Machine-learning estimates, not calculations

Crystal; Space group; System; Method; Result
SiC; P63mc; copper hopping via vacancies, 4H, on Si's site, paired with a vacancy of Si, charge -1; ML-r2SCAN; diffusion barrier 3.78 eV
ZrO2; -; Mn atom at an interstitial site in the +2 charge state, tetragonal; ML-estimated HSE06; migration barrier 1.79 eV